Properties predicted by machine learning.

Crystal & Symmetry & Case & Functional & Remark & Result \\
\hline
Na2ZnGeTe4 & I-4 & (101) surface & ML-DFT (r2SCAN) & - & specific surface energy 0.22 J/m² \\
amorphous Al$_{0.64}$Si$_{0.21}$Sr$_{0.1}$Ti$_{0.05}$O$_{1.58}$ & - & - & ML-DFT (r2SCAN) & a learned potential made the glass & estimated E$_g$ including tail states 3.48 eV \\